Estimated by a model fitted to DFT

formula & method & remark & result \\
\hline
Pm-3m ZrRh3(100) on P4/mmm NbIr(101) & estimated r²SCAN+rVV10 & - & work of separation per unit area 4.76 J/m2 \\
Pt(111) on Al-ended AlB2(0001) (aluminium diboride structure) & estimated r²SCAN+rVV10 & this method has passed no lab check, and failed one on pairs that react & interface separation energy 4.84 J/m2 \\
Mo(110)/Nb(100) & estimated r²SCAN+rVV10 & - & work of separation per unit area 4.62 J/m2 \\
YB6(110)/Zr5Si3(10-10) & estimated r²SCAN+rVV10 & - & work of separation per unit area 4.47 J/m2 \\